Learned estimates of DFT results (not simulated directly)

Calculations on ZnAgKSe2 (space group P-42m) with ML-r2SCAN+rVV10 yield a predicted E_g of 0.97 eV.
With ML-r2SCANh, we obtain for Hf4BeSr23O32 (space group Cm) a predicted E_g of 4.75 eV.
Calculations on C15H12BrFN2O4 (space group P1) with ML-r2SCAN+rVV10 yield a predicted E_g of 2.81 eV.
With ML-r2SCANh, we obtain for CuLa3P2Ge2 (space group P-4m2) a predicted E_g of 0.00 eV.
With ML-DFT-r2SCAN, we obtain for GaBa4O (space group Cmcm) a predicted E_g of 0.00 eV.
Calculations on Y4Al4Co3Pd9Ru4 (space group P6/mmm) with ML-DFT-r2SCAN yield a predicted E_g of 0.00 eV.
Calculations on La2Sr29O32 (space group I4/mmm) with ML-DFT-r2SCAN yield a predicted E_g of 3.60 eV.
With ML-DFT-r2SCAN, we obtain for Cr3Gd2Ce3La8O24 (space group P2_1/c) a predicted E_g of 0.39 eV.
With ML-DFT-r2SCAN, we obtain for Y2Al3Zn11Cu4 (space group Pnnm) a predicted E_g of 0.00 eV.
With ML-DFT-r2SCAN, we obtain for Ta2LiB6 (space group P6/mmm) a predicted E_g of 0.00 eV.
Calculations on Mo3BiCuSrO12 (space group P1) with ML-DFT-r2SCAN yield a predicted E_g of 1.16 eV.
Calculations on MnVTc2B4 (space group Fmm2) with ML-DFT-r2SCAN yield a predicted E_g of 0.00 eV.
With ML-DFT-r2SCAN, we obtain for Hf5Al5C3N2 (space group P4/nmm) a predicted E_g of 0.00 eV.
With ML-DFT-r2SCAN, we obtain for AuIr4NiTi3 (space group C2/m) a predicted E_g of 0.00 eV.
With ML-r2SCAN+U, we obtain for CuMnAsO4 (space group Cmcm) a predicted E_g of 0.87 eV.
Calculations on Cu3In6Sr2F (space group R-3m) with ML-DFT-r2SCAN yield a predicted E_g of 0.00 eV.